Within ML-HSE06, the point defect Fe_Mg in orthorhombic MgZn2S3 (space group #44) (remark: further charges may be stable) is found to have a charge-state transition level (0/-) referenced to the VBM of 3.32 eV.
cubic Hf3Ni3As4 (space group #220) was studied in ML-r²SCAN, where its me* equals 0.57 m0.
tetragonal NdY8 (space group #139) was studied in ML-r²SCAN (remark: 4f levels left out), where its estimated energy band gap equals 0.00 eV.
Within ML-r2SCAN+rVV10 with HSE06 band edges, single-layer WSSe (Se side down) supported on VTe2 (remark: this method failed a lab check) is found to have an n-SBH of 1.49 eV.
Within ML-r2SCAN+rVV10, monoclinic CsHgVCl6 (space group #5) is found to have a hole effective mass mp* of 18.9 m0.
Within ML-r²SCAN, Nb in dilute solid solution in fcc palladium is found to have a solution energy relative to the elemental solute of -2.61 eV.
Mg12Tl3VSe16 (space group P4/m) was studied in ML-DD-r2SCANH with spin-orbit coupling, where its estimated energy band gap equals 1.81 eV.
Within ML-r2SCAN+rVV10 with HSE06 band edges, Ag(001)/CaCO3(10−14) is found to have an n-SBH of 3.50 eV.
Zr2TiN3 (space group P6/mmm) was studied in ML-PBEsol, where its compression modulus equals 269 GPa.
Tl(0001)/YOF(0001) was studied in ML-r2SCAN+rVV10 with HSE06 band edges, where its n-SBH equals 2.44 eV.
ZrTe3 on AlN(000-1) was studied in ML-r²SCAN, where its interfacial energy σ equals 1.71 J/m².
Within ML-r²SCAN, the neutral point defect V_Zn in monoclinic Zn8TiSn15O40 (space group #8) (Zn-rich regime) is found to have an energy of formation of 6.58 eV.
orthorhombic Sn2GeTe3 (space group #36) (at a temperature of 300 K) was studied in ML-r2SCAN+rVV10, where its isotope-pure lattice thermal conductivity (LTC) equals 1.12 W/m·K.
the KTaO3/Ba0.5Sr0.5TiO3 heterojunction on CaHfO3(001) was studied in an ML model of a dielectric-dependent hybrid + SOC (remark: this method failed a lab check), where its valence band offset ΔEv (positive if lower in the second layer) equals -0.39 eV.
Within ML-r2SCAN+U+rVV10 and HSE06, monoclinic CeCuNiBr8 (space group #12) is found to have an electronic part of the relative permittivity (εel) of 4.54.
The (110) surface plane of orthorhombic Ca11InP9 (space group #45) was studied in ML-RPBE, where its *CO adsorption energy ΔE from RPBE equals -0.60 eV.
The (211) surface plane of tetragonal CrPt6Sb (space group #123) was studied in ML-r²SCAN, where its WF equals 4.98 eV.
the In0.8125Al0.1875As0.5P0.5/InSb heterojunction on InP(001) was studied in ML-HSE06 + SOC (remark: this method failed a lab check), where its conduction band offset ΔEc (positive if lower in the first layer) equals 0.07 eV.
CuCaP2O7 (space group C2) was studied in ML-r2SCAN+U and HSE06, where its electronic part of the relative permittivity (εel) equals 2.87.
Al2O3 covered by crystalline Mo3ZrN4, interfacial oxygen 2 nm⁻² was studied in ML-r²SCAN (remark: a learned potential made the glass), where its unrelaxed W_sep equals 2.98 J/m².
Within ML-r2SCAN+rVV10 with HSE06 band edges, a film of tetragonal BiOCl(001) on tetragonal Cu2HgGeS4(001) is found to have a valence band offset ΔEv (positive if lower in the substrate) of -2.96 eV.
monoclinic GeHf(AsO4)2 (space group #12) was studied in ML-r²SCAN, where its hole effective mass mp* equals 2.24 m0.
tetragonal CaLaCoO4 (space group #107) (at a temperature of 300 K) was studied in ML-r2SCAN+U, where its isotope-pure lattice thermal conductivity (LTC) equals 7.1 W/m·K.
Within an ML model of a dielectric-dependent hybrid + SOC, the BiAl0.75Sc0.25O3/PbZr0.75Ti0.25O3 heterojunction on BaTiO3(001) (remark: this method failed a lab check) is found to have a conduction band offset ΔEc (positive if lower in the first layer) of 0.40 eV.
N on S's site in CuZn2AlS4 (space group I-42m) was studied in ML-DD-RSH-CAM (remark: further charges may be stable), where its charge-state transition level (0/-) referenced to the VBM equals 1.87 eV.
The point defect S_F in rhombohedral aluminium fluoride (space group #167) was studied in ML-DD-RSH-CAM (remark: further charges may be stable), where its charge-state transition level (+/0) referenced to the VBM equals 5.86 eV.
Within ML-r2SCAN with HSE06 band edges, the point defect Ag_Mg in monoclinic Mg2Si2AsP3 (space group #5) (remark: further charges may be stable) is found to have a charge-state transition level (0/-) referenced to the VBM of 0.54 eV.
Within ML-r2SCAN+rVV10, rhombohedral Bi(01-12) on top of cubic HfC(100) (remark: this method failed a lab check) is found to have a work per unit area to separate the interface into two free surfaces of 0.90 J/m².
Within ML-r²SCAN, In2O3–ZnO–SnO2–ZrO2 glass (23.5 mol% In2O3, 29.6 mol% ZnO, 28.4 mol% SnO2, 18.5 mol% ZrO2) (remark: a learned potential made the glass) is found to have a dielectric constant κ (static) of 16.6.
monoclinic Sr2Cu3Zn2 (space group #12) was studied in ML-r²SCAN, where its estimated energy band gap equals 0.00 eV.
Within ML-G0W0 with spin-orbit coupling, tetragonal BiPaO4 (space group #123) is found to have an estimated energy band gap of 2.98 eV.
Within ML-DD-RSH-CAM, O vacancy in DyOF (space group R-3m) (remark: further charges may be stable; 4f levels left out) is found to have a charge-state transition level (0/-) referenced to the VBM of 7.18 eV.